Learned estimates of DFT results (not simulated directly)

Calculations on a (2-1-12)-oriented surface of trigonal LaIrTaO6 (space group No. 149) with ML-DFT-r2SCAN yield a specific surface energy of 1.07 J m⁻².